Learned estimates of DFT results for possibly hypothetical materials

(201)-oriented orthorhombic Pt6S8Ta5 surface (Pnma, no. 62)
functional: ML-DFT-r2SCAN
work function φ: 4.90 eV

Pt2PSe2 in bilayer form
functional: ML-r2SCAN+rVV10
remark: this method failed a lab check
separation work: 0.406 J m-2